Surrogate-model predictions

Task: estimate the surrogate r2SCAN+rVV10 result for a HfN (100)/Yb (111) junction.
Answer: work of separation 1.7 J/m²

Task: estimate the surrogate r2SCAN+rVV10 result for a CuAl (11-2)/Li (110) junction.
Answer: work of separation 1.9 J/m²